Task: estimate the ML-r2SCAN result for TlPb6NiSbSi6O21 [R-3].
Answer: average electron effective mass 1.98 m0

Task: estimate the ML-r²SCAN+rVV10 result for glassy La2O3–HfO2–SiO2 (29.9 mol% La2O3, 57.1 mol% HfO2, 13 mol% SiO2) (remark: a learned potential made the glass).
Answer: energy of formation -3.70 eV/atom

Task: estimate the ML-r²SCAN+rVV10 result for glassy Ti0.51Si0.29Y0.11B0.09O0.76N0.76 (remark: a learned potential made the glass).
Answer: energy of formation -2.26 eV/atom

Q: What does ML-r2SCAN give for TiIn5Pd27Pt3 [C2/m]?
A: The intrinsic resistivity at 300 K is 25.2 μΩ-cm.